Values estimated by a neural network.

ScPd2Ga on a boron arsenide (001) substrate / ML-r²SCAN with HSE06 band edges (remark: this method failed a lab check) / electron injection barrier 1.19 eV
tungsten on a diamond(111) substrate / ML-r²SCAN with HSE06 band edges (remark: this method failed a lab check) / electron injection barrier 4.34 eV
hafnium carbide on an In2AsP(110) substrate / ML-r²SCAN with HSE06 band edges (remark: this method failed a lab check) / electron injection barrier -0.21 eV
trichromium silicide on a Cd2SeTe(110) substrate / ML-r²SCAN with HSE06 band edges (remark: this method failed a lab check) / electron injection barrier -0.23 eV
Ti3Ir on a cadmium sulfide (10-10) substrate / ML-r²SCAN with HSE06 band edges (remark: this method failed a lab check) / electron injection barrier 0.05 eV
titanium aluminide on a germanium(110) substrate / ML-r²SCAN with HSE06 band edges (remark: this method failed a lab check) / electron injection barrier 0.45 eV
purple plague on a zinc oxide (10-10) substrate / ML-r²SCAN with HSE06 band edges (remark: this method failed a lab check) / electron injection barrier -0.30 eV
lanthanum monotelluride on a SiGe(001) substrate / ML-r²SCAN with HSE06 band edges (remark: this method failed a lab check) / electron injection barrier 0.63 eV
Ni3Sn4 on a germanium(110) substrate / ML-r²SCAN with HSE06 band edges (remark: this method failed a lab check) / electron injection barrier 0.63 eV
scandium diboride on a gallium nitride (10-10) substrate / ML-r²SCAN with HSE06 band edges (remark: this method failed a lab check) / electron injection barrier 0.88 eV
TaCr2 on a zinc oxide (0001) substrate / ML-r²SCAN with HSE06 band edges (remark: this method failed a lab check) / electron injection barrier -0.60 eV
Lu5Si3 on a 3C-SiC(001) substrate / ML-r²SCAN with HSE06 band edges (remark: this method failed a lab check) / electron injection barrier 0.34 eV